Calculated results with some random noise added

approximate HSE06 run on α-quartz SiO2, Hf_Si substitution paired with Sn at a Si site finished: binding energy (positive if they attract) (between neutral defects) = 0.15 eV